According to ML-r2SCAN, LaHf₂Rh₃ (P4/mmm, tetragonal) has a minimum unscreened plasma energy over polarizations of 3.2 eV.
At the ML-r2SCAN level, Ti2B2Mo (C2/m) shows a minimum unscreened plasma energy over polarizations of 3.4 eV.
According to ML-r2SCAN, Y₄Al₂Zn₃Pt (Immm, orthorhombic) has a minimum unscreened plasma energy over polarizations of 2.3 eV.
At the ML-r2SCAN level, YRuPd₂W₄ (R-3m, rhombohedral) shows a minimum unscreened plasma energy over polarizations of 2.5 eV.